Surrogate-model predictions

P-3m1 AgScSe2(0001) on I4/mmm K2MgH4(001) by ML-predicted r²SCAN+rVV10 => ideal work of separation 1.16 J m⁻²